Surrogate-model predictions

ML-r²SCAN+rVV10 gives MnPd(110) with a ThTe(110) overlayer an ideal work of separation of 2.5 J/m^2.

ML-r²SCAN+rVV10 gives Ibam Na3AgO2(001) on Pnma NaMgF3(010) an ideal work of separation of 1 J/m^2.

ML-r²SCAN+rVV10 predicts that LaPt<sub>2</sub>(100) with a Hf<sub>3</sub>Al<sub>3</sub>C<sub>5</sub>(0001) overlayer has an ideal work of separation of 3.2 J/m^2.

ML-r²SCAN+rVV10 gives La<sub>2</sub>TiO<sub>5</sub>(001) with a PbTe(110) overlayer an ideal work of separation of 0.7 J/m^2.

ML-r²SCAN+rVV10 predicts that P-6m2 NbN(10-11) on Cmcm CaAg(010) has an ideal work of separation of 1.8 J/m^2.

ML-r²SCAN+rVV10 gives the interface between Fe(110) and LaScO<sub>3</sub>(010) (remark: this method failed a lab check: a work of adhesion's change between two substrates) an ideal work of separation of 1.7 J/m^2.

ML-r²SCAN+rVV10 predicts that Pnma YF3(101) on F-43m AlAs(111)A has an ideal work of separation of 0.9 J/m^2.

ML-r²SCAN+rVV10 gives RbLuSe<sub>2</sub>(10-14) with a bcc W(110) overlayer (remark: this method failed a lab check: work of separation) an ideal work of separation of 1.1 J/m^2.

ML-r²SCAN+rVV10 gives Pmmn TaNi3(100) on Fm-3m PtSn2(111) an ideal work of separation of 2.6 J/m^2.

ML-r²SCAN+rVV10 predicts that Ta(111) with a Co<sub>2</sub>MnSi(110) overlayer has an ideal work of separation of 4.3 J/m^2.

ML-r²SCAN+rVV10 predicts that ZrTe(10-11) with a Pt(100) overlayer has an ideal work of separation of 4.1 J/m^2.

ML-r²SCAN+rVV10 predicts that TlSbTe<sub>2</sub>(0001) with a NiSi<sub>2</sub>(111) overlayer (remark: this method failed a lab check: work of separation) has an ideal work of separation of 0.5 J/m^2.

ML-r²SCAN+rVV10 predicts that SrMg<sub>2</sub>Sb<sub>2</sub>(0001) with a Bi<sub>2</sub>Te<sub>2</sub>Se(0001) overlayer has an ideal work of separation of 0.4 J/m^2.

ML-r²SCAN+rVV10 predicts that P63/mmc NiSb(10-11) on Im-3m Na(100) has an ideal work of separation of 1.2 J/m^2.

ML-r²SCAN+rVV10 gives Nb<sub>2</sub>O<sub>5</sub>(100) with a TiSi<sub>2</sub>(001) (Fddd) overlayer (remark: this method failed a lab check: work of separation) an ideal work of separation of 1.6 J/m^2.

ML-r²SCAN+rVV10 predicts that the interface between Cu<sub>3</sub>Au(111) and RuSi(110) (remark: this method has passed no lab check, and failed one on pairs that react) has an ideal work of separation of 3 J/m^2.

ML-r²SCAN+rVV10 predicts that ZrTe<sub>5</sub>(010) with a Pt<sub>2</sub>Ge<sub>3</sub>(100) overlayer has an ideal work of separation of 0.8 J/m^2.

ML-r²SCAN+rVV10 gives Bi(0001) with a Pt(111) overlayer an ideal work of separation of 1.6 J/m^2.

ML-r²SCAN+rVV10 predicts that MgRh<sub>2</sub>O<sub>4</sub>(100) with a hexagonal NbN(10-12) overlayer (remark: this method failed a lab check: work of separation) has an ideal work of separation of 5.4 J/m^2.

ML-r²SCAN+rVV10 predicts that NiAs(10-11) with a TaSe<sub>3</sub>(10-1) overlayer has an ideal work of separation of 0.8 J/m^2.

ML-r²SCAN+rVV10 gives Fm-3m Li3Sb(100) on Fm-3m CeO2(110) an ideal work of separation of 1.8 J/m^2.

ML-r²SCAN+rVV10 predicts that Sc<sub>2</sub>Si<sub>2</sub>O<sub>7</sub>(110) with a W<sub>2</sub>B(101) overlayer (remark: this method failed a lab check: work of separation) has an ideal work of separation of 1.5 J/m^2.

ML-r²SCAN+rVV10 predicts that the interface between Li(110) and corundum-structured Al<sub>2</sub>O<sub>3</sub>(01−12) (remark: this method failed a lab check: a work of adhesion's change between two substrates) has an ideal work of separation of 1.2 J/m^2.

ML-r²SCAN+rVV10 gives Hf<sub>2</sub>Ge(211) with an In(110) overlayer an ideal work of separation of 2.2 J/m^2.